# Predictions of a model fitted to DFT for real and hypothetical materials

[ML-r²SCAN+rVV10] Bi1 Po2 Rb1 (R3̄m) (remark: without LO-TO splitting): highest zone-center phonon = 118 cm⁻¹